Properties predicted by machine learning for real and hypothetical materials.

crystal & space group & case & functional & result \\
\hline
tetragonal AlInAs₂ (001) [zincblende (100)]/InSe (0001) (P6̄m2) heterojunction & - & - & ML-r2SCAN+rVV10 with HSE06 band edges & Ev(AlInAs₂) - Ev(InSe) 1.09 eV \\
GaFeCo2O6 & P212121 & (001) surface, from the bulk band edges & ML-hybrid DFT (HSE06) & E_vac − E_VBM 7.60 eV \\